A machine-learned model estimated all of the following values to approximate the stated functional; they are not calculations or measurements. Some random noise has been added.

According to surrogate HSE06 hybrid DFT, the Eb (neutral defects, positive if bound) for the As–Cu complex (As_Ca–Cu_Ca) in fluorite CaF2 equals 6.1 eV.
This section concerns Au on Zn's site next to interstitial Mo in zinc-blende ZnSe (F-43m), whose binding energy for neutral defects (positive = bound) in surrogate HSE06 hybrid DFT is 2.8 eV.
Here the Eb (energy cost of separating the pair) for neutral defects for the H–Cu complex (H_i–Cu_Si) in zinc-blende SiGe (ordered alloy) is given by surrogate HSE06 hybrid DFT as 2.23 eV.
Evaluating the pair binding energy (isolated defects minus complex) for neutral defects for the Cr-Be pair (Cr_{Ge}–Be_{Ge}) in zinc-blende Si0.5Ge0.5 (ordered alloy) with surrogate HSE06 hybrid DFT gives 0.1 eV.
We consider TiN(001) in contact with V<sub>2</sub>C(110) across an interface containing nitrogen at 0.42 monolayer coverage (remark: not checked against measurements), for which the surrogate r2SCAN meta-GGA relaxed separation work is 0.70 J/m².
The surrogate HSE06 hybrid DFT data give the pairing energy for neutral defects (positive means attraction) for the Al–S complex (Al_B–S_i) in hexagonal boron nitride as about 1.67 eV.
The short answer is that the surrogate HSE06 hybrid DFT binding energy of the complex (neutral pair from neutral constituents, positive if bound) for the (Ta_Si–Cr_i) defect complex in Si is about 1.7 eV.
Based on surrogate HSE06 hybrid DFT, the interstitial binding energy (relative to the existing neutral cluster and a distant neutral interstitial, positive if bound) for an interstitial boron atom attached to a single P4V defect in germanium is estimated at 2.7 eV.
Using surrogate r2SCAN meta-GGA, we find that the relaxed work of separation for Pb(111) in contact with Hf-terminated HfB<sub>2</sub>(0001) across an interface containing chlorine at a dose of 1.0e15 cm^-2 (remark: not checked against measurements) is 0.1 J/m².
